Machine-learning estimates, not calculations

diamond cubic Si (space group Fd-3m), complex of Se replacing a Si atom and a K atom at an interstitial site by ML-HSE06 => binding energy for all-neutral constituents 0.56 eV
ZrSiO4 (space group I41/amd), As on O moving with a neighbouring V_O in charge state +3, zircon-type by surrogate r2SCAN => energy barrier for diffusion (excluding formation) 2.72 eV
rutile GeO2, complex of a copper interstitial and interstitial nitrogen by estimated HSE06 (remark: shallow levels aren't counted) => +2/+1 charge-state transition energy above the VBM 1.71 eV
orthorhombic Si2N2O, Sc on the Si sublattice with Mn on the Si sublattice as its nearest neighbour by estimated HSE06 => binding energy associated with Mn_Si(0) + Sc_Si(-1) → Mn_Si–Sc_Si(-1) 0.25 eV
SiC (space group P63mc), Mn hopping via vacancies, 4H, on Si's site, paired with a vacancy of Si, charge -3 by ML-predicted r2SCAN => rate-limiting migration barrier 3.58 eV
β-Ga2O3, Te_O substitutional defect and interstitial O side by side by surrogate HSE06 (remark: shallow levels aren't counted) => +5/+4 level relative to the VBM 0.48 eV
monoclinic ZrO2 (space group P21/c), Li at a Zr site next to a N_O substitution by estimated HSE06 => neutral complex dissociation energy 4.24 eV
hafnon, HfSiO4, nitrogen at an oxygen site beside beryllium substituting for hafnium by surrogate HSE06 => binding energy (positive if they attract) (Fermi level at the conduction band's bottom) -0.85 eV
monoclinic HfO2 (space group P21/c), Ag_Hf substitution next to Ba substituting for Hf by estimated HSE06 (remark: shallow levels aren't counted) => -3/-4 level relative to the VBM 2.63 eV
diamond (C), complex of Ge at a C site and In substituting for C by ML-HSE06 => binding energy (positive if they attract) (Fermi level at the valence band's top) 0.86 eV
InGaZnO4 (space group P2/m), mobile interstitial Re [+3], ordered crystalline by estimated r2SCAN => long-range migration barrier 1.33 eV
bixbyite In2O3, B on the In site paired with a Ca_In substitution by surrogate HSE06 (remark: shallow levels aren't counted) => 0/-1 level relative to the VBM 1.23 eV
HfZrO4 (space group Pc), Hf on O's site next to interstitial K, an ordered alloy by ML-estimated HSE06 => binding energy of the pair in charge state +7 -0.62 eV
zinc-blende ZnS, sodium atom at an interstitial site beside a nitrogen atom at an interstitial site by ML-HSE06 => reaction energy gain for N_i(0) + Na_i(+1) → N_i–Na_i(+1) 0.36 eV
zinc-blende GaAs, interstitial Mn atom directly beside F at a site normally held by As by ML-predicted HSE06 (remark: shallow levels aren't counted) => energy of the +1/0 transition above the valence band top 0.7 eV
2H-MoS2 (space group P63/mmc), complex of molybdenum substituting for sulfur and interstitial copper by estimated HSE06 => binding energy for E_F pinned at mid-gap 0.26 eV
zinc-blende ZnSe, extra F atom between lattice sites and one C atom in place of a host Zn atom side by side by ML-predicted HSE06 (remark: shallow levels aren't counted) => position of the +1/-1 level above the VBM 1.72 eV
α-quartz SiO2, interstitial Na atom adjacent to O substituting for Si by surrogate HSE06 (remark: shallow levels aren't counted) => +2/+1 thermodynamic level below the CBM 7 eV
rhombohedral perovskite LaAlO3, first-neighbour pair formed by Si substituting for Al and C at a site normally held by Al by estimated HSE06 (remark: shallow levels aren't counted) => E_C − ε(+4/+3) 5.2 eV
wurtzite GaN (space group P63mc), Na_Ga-Li_i complex by surrogate HSE06 => neutral complex dissociation energy 3.53 eV
α-Al2O3 (space group R-3c), nearest-neighbour pair of S occupying one O site and the Y_Al substitutional defect by estimated HSE06 => energy released by the reaction S_O(+4) + Y_Al(0) → S_O–Y_Al(+4) 1.23 eV
alpha-SnO, C on O's site next to Ga on Sn's site by ML-estimated HSE06 => pair binding energy (C_O(0) + Ga_Sn(-1) → C_O–Ga_Sn(-1)) 0.26 eV
wurtzite AlN, complex of P substituting for N and a single S atom replacing N at nearest-neighbour separation by ML-estimated HSE06 (remark: shallow levels aren't counted) => +3/+2 level, VBM-referenced 0.22 eV
rutile SnO2 (space group P42/mnm), vacant Sn site in the first coordination shell of one Hf atom in place of a host Sn atom by surrogate HSE06 => binding energy (attraction positive) for Hf_Sn(+1) + v_Sn(0) + h⁺ → Hf_Sn–v_Sn(+2) 1.83 eV
BN (space group F-43m), complex of O on the N site and an extra, interstitial Ni atom by ML-estimated HSE06 => binding energy with pair and constituents neutral 1.82 eV
wurtzite ZnO, single Si atom replacing Zn in the first coordination shell of the Sr-on-Zn substitution by ML-predicted HSE06 => E_B (neutral) 0.16 eV
zinc-blende InP, V_P-C_i complex by ML-HSE06 (remark: shallow levels aren't counted) => energy of the +2/+1 transition above the valence band top 0.23 eV
hexagonal La2O3, Ge occupying one La site with a single Mo atom replacing La as its nearest neighbour by ML-estimated HSE06 => binding energy (positive if they attract) (between neutral defects) 1.69 eV
B3 AlAs, complex of B replacing an Al atom and the As vacancy by ML-predicted HSE06 (remark: shallow levels aren't counted) => position of the +3/+1 level above the VBM 0.36 eV
anatase TiO2, Ag on Ti's site next to Te on O's site by ML-predicted HSE06 => binding energy evaluated at the host's own trapped hole's level 0.63 eV
cubic BAs (space group F-43m), Fe substituting for B next to a Si_As substitution by ML-estimated HSE06 (remark: shallow levels aren't counted) => position of the 0/-2 level above the VBM 1.38 eV